Predictions of a model fitted to DFT (not first-principles results).

ML-r²SCAN run on Ra4ZrIrOsO10 (space group Fm-3m) finished: T_CW = 114 K
ML-r²SCAN run on intermetallic Y₅U₂Bi₂ (space group Cmce) finished: T_CW = 92 K